# Approximate values from a learned model for possibly hypothetical materials (not simulated directly)

- amorphous As52S48: an ML model of a learned potential density 3.27 g/cm³
- amorphous Ge85Al15 oxynitride with 24% N: an ML model of a learned potential density 3.62 g/cm³
- Si0.83Sr0.17O1.156N0.449 glass: an ML model of a learned potential density 2.91 g/cm³
- glassy Si$_{23.6}$Ta$_{7.5}$Mg$_{4.7}$O$_{51.4}$N$_{12.8}$: an ML model of a learned potential density 3.74 g/cm³
- Te0.51Al0.34Ta0.15O1.117N0.526 glass: an ML model of a learned potential density 4.95 g/cm³
- Si20Sb11Se69 glass: an ML model of a learned potential density 3.79 g/cm³
- Te0.94Sr0.06O1.137N0.535 glass: an ML model of a learned potential density 4.72 g/cm³
- amorphous As32Sb17S14Te37: an ML model of a learned potential density 5.15 g/cm³
- 67.4SrO-22.1SiO2-5.5Ta2O5-5Al2O3 glass (mol%): an ML model of a learned potential density 4.43 g/cm³
- Al0.61B0.39O0.782N0.479 glass: an ML model of a learned potential density 2.85 g/cm³
- 36.2Al2O3-34.8SiO2-20.3SrO-8.7Sc2O3 glass (mol%): an ML model of a learned potential density 3.07 g/cm³
- Ge22Te41Se37 glass: an ML model of a learned potential density 4.72 g/cm³
- 73.4SiO2-16.5Sc2O3-10.1Y2O3 glass (mol%): an ML model of a learned potential density 3.09 g/cm³
- amorphous As60La40 oxide: an ML model of a learned potential density 4.81 g/cm³
- 90.1SiO2-9.9Ta2O5 glass (mol%): an ML model of a learned potential density 3.07 g/cm³
- Si0.83Sc0.17O0.978N0.625 glass: an ML model of a learned potential density 2.80 g/cm³